Within ML-r²SCAN, Ba7Co2In3 in Cmmm is found to have an elastic modulus c44 of 11.0 GPa.
UTe5O16 in Fmm2 was studied in ML-r2SCAN+U and HSE06, where its IR intensity of the most intense mode equals 2862 km/mol.
Sr4V2O9 in P63/m was studied in ML-r²SCAN, where its mn* parallel to the (001) plane equals 19.3 mₑ.
Within ML-r²SCAN, Sn(PO4)F in P4/n is found to have a hole effective mass in the ab plane of 3.7 mₑ.
VZn4Fe2Cl in P-42m was studied in ML-r²SCAN, where its plasmonic quality factor −ε1/ε2 at 633 nm equals 0.02.
BeCu on ZnO(10-10) was studied in ML-r2SCAN with HSE06 band edges (remark: this method failed a lab check), where its barrier height ΦBp equals 2.67 eV.
CsScZnTe3 in Cmcm was studied in ML-r2SCAN+rVV10 shifted to the HSE06 gap, where its n(0) equals 2.66.
Within ML-r²SCAN, Ca5In3 in I4/mcm is found to have an optical reflectivity R at 650 nm of 65.1 %.